Surrogate-model predictions

With surrogate r2SCAN+rVV10, we obtain for a monoclinic TaAs₂ (101̄)/trigonal PtTe₂ (0001) stack a work of separation (WoS) of 0.5 J m-2.
Calculations on Hf (0001) on top of ZrO₂ (111) (baddeleyite type) with surrogate r2SCAN+rVV10 (remark: this method failed a lab check: a work of adhesion's change between two substrates) yield an interfacial cleavage energy of 2.4 J m-2.
With surrogate r2SCAN+rVV10, we obtain for Zr (0001) on top of TaN-terminated TaN (101̄1) (tungsten carbide type) (remark: this method has passed no lab check, and failed one on pairs that react) an interfacial cleavage energy of 4.5 J m-2.
Calculations on a cubic La (111)/cubic ZrMo₂ (111) stack with surrogate r2SCAN+rVV10 yield a work of separation (WoS) of 3.4 J m-2.
With surrogate r2SCAN+rVV10, we obtain for an orthorhombic Pd₂B (110)/hexagonal Zn (0001) stack a work of separation (WoS) of 2.3 J m-2.
Calculations on a tetragonal CuInS₂ (101)/cubic CeO₂ (111) stack with surrogate r2SCAN+rVV10 yield a work of separation (WoS) of 0.7 J m-2.
Calculations on a W (110) [Im3̄m]/tetragonal AgAuF₄ (101) stack with surrogate r2SCAN+rVV10 (remark: this method failed a lab check: work of separation) yield a work of separation (WoS) of 3 J m-2.
Calculations on a tetragonal MnF₂ (100)/cubic InSb (110) stack with surrogate r2SCAN+rVV10 yield a work of separation (WoS) of 0.5 J m-2.